Cd$_3$BeS$_8$ [No. 146] (temperature: 300 K) was studied in ML-r2SCAN, where its median τ$_{ph}$ (heat carriers) equals 17.1 ps.
Within ML-r2SCAN, Ba$_8$PdPt$_2$In [No. 164] is found to have an intensity reflection coefficient at 650 nm of 54.7 %.